Neural-network predictions for real and hypothetical materials (not calculations)

PbSi3O8 (#154)
functional: ML-HSE06
formation energy: -2.30 eV atom⁻¹

Sc-Hf-Zn compound ScHf2Zn6 (#191), (30-31) surface
functional: ML-RPBE
ΔE_H (RPBE): -0.58 eV

BaAlGe5O2N7 (#1)
functional: ML-r2SCAN
modulus of elasticity in shear: 65 GPa

Nb3Ga2/F-terminated diamond(111)
functional: ML-r2SCAN with HSE06 band edges
remark: this method failed a lab check
Schottky barrier height for electrons: 0.58 eV

Sc-Zr-In compound Sc3Zr4In (#38), (102) surface
functional: ML-r2SCAN
vacuum work function: 3.54 eV

Sr3ScCrO6 (R-3c), Cr and Sc on each other's sites, charge: 0
functional: ML-r2SCAN+U
site-exchange energy for two neighboring atoms: 1.63 eV

ZnWO4(010) [P2/c]/LaAlO3(110) [Pm-3m] heterojunction
functional: ML-r2SCAN+rVV10 with HSE06 band edges
valence-band offset (ZnWO4 minus LaAlO3): -0.80 eV

BaZr(IO3)6 (#52), (112) surface, from the bulk band edges
functional: ML-r2SCAN
ionization potential (IP): 7.02 eV

Sm-Rh-Sn compound SmRhSn (#62)
functional: ML-r2SCAN
formation energy: -0.93 eV atom⁻¹

ScP/F-terminated diamond(100)
functional: ML-r2SCAN
interfacial energy γ: -2.80 J/m2

amorphous Si74Al26 oxynitride with 40% N
functional: ML-r2SCAN+rVV10
remark: a learned potential made the glass
density (d): 2.79 g cm⁻³

technetium nickel oxide Tc4Ni3O10 (#14)
functional: ML-HSE06
predicted band gap: 1.82 eV

meridianiite (MgSO4·11H2O)
functional: ML-r2SCAN+rVV10
average electron effective mass: 0.54 m_0

Ni3ScGa2 (P6/mmm)
functional: ML-r2SCAN
unscreened plasma frequency: 4.90 eV

amorphous Nb74Ti26 oxide
functional: ML-r2SCAN with HSE06's shift
remark: a learned potential made the glass; this method failed a lab check
predicted Tauc optical gap: 4.11 eV

amorphous Ta81Hf11Ti8 oxide
functional: ML-r2SCAN with HSE06's shift
remark: a learned potential made the glass; this method failed a lab check
predicted Tauc optical gap: 4.57 eV